Machine-learning estimates, not calculations

| Compound | Method | Interfacial work of separation [J m⁻²] |
|---|---|---|
| kagome CoSn (101̄0) with a bcc W (100) overlayer | ML-predicted r2SCAN+rVV10 | 4.24 |